Estimates, from a fitted model

For each compound: ML-estimated bulk modulus [GPa]; ML-estimated thermal conductivity κ [W/(m K)]
gadolinium calcium gallium oxide (Gd2CaGa2O7) = 145 2.46
Ba2YNi2.96Zn0.04O6.85 = 115 2.98
Ce-Zn compound CeZn12 (I4/mmm) = 84 26.8
V2S5 = 40.8 3.46
Ga1.9Sc0.1GeO5 = 144 4.97
H2Hf2O9Zn4 = 111 3.73
GaHMnO3 = 120 3.31
Ag7InSe3Te2 = 47.5 0.235
TiSe3 (titanium triselenide) = 44.7 2.08
cobalt silver selenide (CoAgSe2) = 73 4.44
P3Si5Sr2 = 69 7.7
ZnGeO3 = 195 7.2
samarium copper palladium oxide (Sm2CuPdO5) = 138 3.07
Os2Cd2S7 (Fd-3m) = 92 3.30
Mn2O5Se (Pbam) = 73 2.21
Ge2O6SrZn = 97 2.82
titanium cobalt sulfide (TiCo2S4) = 84 2.33
lithium gallium fluoride (LiGa2F7) = 54 4.16
aluminum copper telluride (AlCu2Te3) = 52 9.1
Sn2SSe = 36.6 1.18
PdRu4 = 283 72
lithium iron sulfide (LiFeS2) = 45.2 7.7
Er-Cu-Ga compound Er4CuGa12 = 83 24.0
tantalum niobium nitride (Ta0.9Nb0.1N0.927) = 343 39.3
sodium aluminum chromium oxide (NaAlCr4O8) = 187 5.3
indium silver platinum sulfide (In3Ag3Pt2S10) = 68 1.21
ISb2Se = 28.9 0.78
manganese tin hafnium oxide (MnSn0.25Hf0.75O3) = 166 2.60
Gd0.7Y0.3H2.9 = 77 3.61
TmI2 = 21.1 3.93
silver indium thulium selenide (AgIn0.75Tm0.25Se2) = 49.2 0.414
titanium aluminum nitride (Ti3AlN) (Pm-3m) = 156 14.2